formula  symmetry  case  functional  adsorption energy E_ads of O at the r2SCAN level [eV]
orthorhombic Ca₂Rh₃Ga₅  Ibam, orthorhombic  (010) slab  ML-r2SCAN meta-GGA  -0.84